formula & symmetry & case & functional & remark & ionization potential [eV] \\
\hline
(100)-oriented Ag4O5Se surface & C2/c & from the bulk band edges & ML-r2SCAN & - & 5.6 \\
(22-1)-oriented Au2Ba2S5Th surface & C2/m & from the bulk band edges & ML-HSE06 & - & 5.1 \\
TbN (terbium nitride) & Fm-3m & (311) face, from the bulk band edges & ML-HSE06 & 4f levels left out & 3.2 \\
(32-51)-oriented CrS3Sn surface & R-3 & from the bulk band edges & ML-r2SCAN+rVV10 & - & 5.5 \\
(11-1)-oriented As2Ca2O9 surface & C2/c & from the bulk band edges & ML-HSE06 & - & 7.9 \\
(111)-oriented Mo2O4Sr surface & Fd-3m & from the bulk band edges & ML-HSE06 & - & 2.6 \\
C12H13IN2O4 & P21 & (010) surface, from the bulk band edges & ML-r2SCAN+rVV10 & - & 5.7 \\
(101)-oriented NiO4PtZn surface & Imma & from the bulk band edges & ML-r2SCAN & - & 4.2 \\